# Surrogate-model predictions for possibly hypothetical materials (not calculations)

ML-HSE06+SOC run on In0.125Ga0.875As0.125Sb0.875/In0.375Al0.625As0.375Sb0.625 on InAs0.6875P0.3125(001) finished: estimated bandgap of In0.125Ga0.875As0.125Sb0.875 = 0.45 eV
ML-DFT-r2SCAN run on Bi13Ir9 (space group C2/m) finished: magnetisation μ0M = 0.02 T